Task: estimate the ML-r2SCAN meta-GGA result for Hf4Ga3Ni3P2Ir3Pd19 (P4mm).
Answer: Debye temperature 332 K

Task: estimate the ML-r2SCAN meta-GGA result for Bi1 Mg3 (Fm3̄m).
Answer: Debye temperature 162 K

Q: What does ML-r2SCAN meta-GGA give for Ge4 La2 O13 Sr2 (Cmcm)?
A: The Debye temperature is 432 K.

Task: estimate the ML-r2SCAN meta-GGA result for Eu1 K2 O15 Ta5 (P3̄).
Answer: Debye temperature 437 K

Task: estimate the ML-r2SCAN meta-GGA result for Co1 Fe18 Pt1 (Pm3̄m).
Answer: Debye temperature 422 K

Task: estimate the ML-r2SCAN meta-GGA result for La3VO6 (I4mm).
Answer: Debye temperature 384 K

Q: What does ML-r2SCAN meta-GGA give for Ag8 Pb1 S8 (P4̄m2)?
A: The Debye temperature is 173 K.

Q: What does ML-r2SCAN+U give for In1 Mg1 O5 P1 (Cc)?
A: The Debye temperature is 505 K.

Task: estimate the ML-r2SCAN meta-GGA result for Ba6 Ga5 Zr1 (Immm).
Answer: Debye temperature 179 K

Task: estimate the ML-r2SCAN+rVV10 result for Cl2 H3 O2 Si2 Tc1 (P1̄).
Answer: Debye temperature 238 K

Task: estimate the ML-r2SCAN meta-GGA result for Al12 Cu5 Np1 Pd3 (P2₁/c).
Answer: Debye temperature 438 K

Q: What does ML-r2SCAN meta-GGA give for C5 Ru3 Sb3 Sc6 Sn4 (I4mm)?
A: The Debye temperature is 384 K.